Estimates from a network trained on simulations for known or invented materials (not calculations)

When monolayer WS2 on Ru(0001) is calculated with ML-r2SCAN+rVV10, the unrelaxed work of adhesion is 1.5 J/m². When the Ca(OH)2(H2O) bilayer is calculated with ML-r2SCAN+rVV10 (remark: this method failed a lab check), the separation work is 0.58 J/m². When Al0.5Ga0.5N/In0.0625Al0.9375N, (0001) orientation, at the in-plane lattice constant of GaN is calculated with ML-HSE06 + SOC (remark: this method failed a lab check), the valence band offset of Al0.5Ga0.5N with respect to In0.0625Al0.9375N is 0.2 eV. When cubic Au2Rh3La2 (I213) is calculated with ML-r2SCAN, the bulk elastic modulus is 112 GPa. When rhombohedral BaLi4Se3 (R-3m) is calculated with ML-r2SCAN, the electronic part of the relative permittivity at the r²SCAN level is 4.5. When orthorhombic Pt3Nb (Pmmn) is calculated with ML-r2SCAN, the shear modulus G is 95 GPa. We ran ML-r2SCAN on glassy H66Hf11N10Ta13 (density 2.153 g/cm³) (remark: a learned potential made the glass) and found that its zero-frequency dielectric constant is 15. We ran ML-DD-r2SCANH with spin-orbit coupling on rhombohedral InTc3Te3W3Se9 (R3) and found that its predicted bandgap is 1.1 eV.